Surrogate-model predictions

Q: What does surrogate r2SCAN+rVV10 give for YH2 (110) (Fm-3m) on SrS2 (001) (I4/mcm) (remark: this method failed a lab check: work of separation)?
A: The ideal work of separation (W_sep) is 2.5 J m⁻².

Q: What does surrogate r2SCAN+rVV10 give for NdS (100) (Fm-3m) on CrB (010) (Cmcm)?
A: The ideal work of separation (W_sep) is 2.8 J m⁻².

Task: estimate the surrogate r2SCAN+rVV10 result for TaRuSb (110) (F-43m) on NaBr (100) (Fm-3m).
Answer: ideal work of separation (W_sep) 0.5 J m⁻²

Q: What does surrogate r2SCAN+rVV10 give for NdRhO3 (001) (Pnma) on SrHfO3 (001) (Pnma)?
A: The ideal work of separation (W_sep) is 3.2 J m⁻².

Q: What does surrogate r2SCAN+rVV10 give for Co2Si (100) (Pnma) on CuTe (001) (Pmmn)?
A: The ideal work of separation (W_sep) is 2.1 J m⁻².

Q: What does surrogate r2SCAN+rVV10 give for La2O3 (0001) (P-3m1) on ThCl4 (101) (I41/amd)?
A: The ideal work of separation (W_sep) is 1 J m⁻².

Task: estimate the surrogate r2SCAN+rVV10 result for SrO (100) (Fm-3m) on Ba2NF (10-14) (R-3m).
Answer: ideal work of separation (W_sep) 0.5 J m⁻²

Q: What does surrogate r2SCAN+rVV10 give for PdCoO2 (01-15) (R-3m) on ScAl3 (100) (Pm-3m)?
A: The ideal work of separation (W_sep) is 3.9 J m⁻².

Task: estimate the surrogate r2SCAN+rVV10 result for R-3m Bi(0001) on Fm-3m CdF2(110) (remark: this method failed a lab check: work of separation).
Answer: ideal work of separation (W_sep) 0.5 J m⁻²

Task: estimate the surrogate r2SCAN+rVV10 result for TaRu (110) (P4/mmm) on WSi2 (101) (I4/mmm).
Answer: ideal work of separation (W_sep) 4.3 J m⁻²

Task: estimate the surrogate r2SCAN+rVV10 result for NbGa3 (001) (I4/mmm) on Si (100) (Fd-3m) (remark: this method failed a lab check: work of separation).
Answer: ideal work of separation (W_sep) 3.6 J m⁻²

Q: What does surrogate r2SCAN+rVV10 give for F-43m BeSe(110) on I-43d Bi4Si3O12(110)?
A: The ideal work of separation (W_sep) is 0.9 J m⁻².

Task: estimate the surrogate r2SCAN+rVV10 result for Ti2N (210) (P42/mnm) on Tm (0001) (P63/mmc).
Answer: ideal work of separation (W_sep) 3.2 J m⁻²

Task: estimate the surrogate r2SCAN+rVV10 result for LiPd (0001) (P-6m2) on ZnAl2S4 (111) (Fd-3m) (remark: this method failed a lab check: work of separation).
Answer: ideal work of separation (W_sep) 2 J m⁻²

Task: estimate the surrogate r2SCAN+rVV10 result for WTe2 (001) (Pmn21) on TiSe2 (0001) (P-3m1).
Answer: ideal work of separation (W_sep) 0.4 J m⁻²

Q: What does surrogate r2SCAN+rVV10 give for Pt3Si (10-1) (C2/m) on YPt2 (100) (Fd-3m)?
A: The ideal work of separation (W_sep) is 3.8 J m⁻².

Q: What does surrogate r2SCAN+rVV10 give for Ta2B (101) (I4/mcm) on GeSe (100) (Pnma) (remark: this method failed a lab check: work of separation)?
A: The ideal work of separation (W_sep) is 2.8 J m⁻².

Task: estimate the surrogate r2SCAN+rVV10 result for BaTiO3 (100) (P4mm) on ZnGeAs2 (100) (I-42d).
Answer: ideal work of separation (W_sep) 1 J m⁻²

Task: estimate the surrogate r2SCAN+rVV10 result for LaCuO3 (01-12) (R-3c) on Nb3Te (111) (Pm-3n).
Answer: ideal work of separation (W_sep) 6.6 J m⁻²

Task: estimate the surrogate r2SCAN+rVV10 result for TiH2 (112) (I4/mmm) on BaTiO3 (100) (P4mm) (remark: this method failed a lab check: work of separation).
Answer: ideal work of separation (W_sep) 2.1 J m⁻²

Task: estimate the surrogate r2SCAN+rVV10 result for NdRhO3 (100) (Pnma) on Cu3VS4 (110) (P-43m).
Answer: ideal work of separation (W_sep) 1.4 J m⁻²

Task: estimate the surrogate r2SCAN+rVV10 result for P4/mmm SrNb4O6(001) on Cmcm ZrGe2(001).
Answer: ideal work of separation (W_sep) 1.2 J m⁻²

Q: What does surrogate r2SCAN+rVV10 give for HfW2 (100) (Fd-3m) on Rb2Se3 (010) (Cmc21) (remark: this method failed a lab check: work of separation)?
A: The ideal work of separation (W_sep) is 2.3 J m⁻².

Q: What does surrogate r2SCAN+rVV10 give for TiN(001) on Al2O3(11−20) (corundum structure) (remark: this method failed a lab check: a work of adhesion's change between two substrates)?
A: The separation work is 0.9 J m⁻².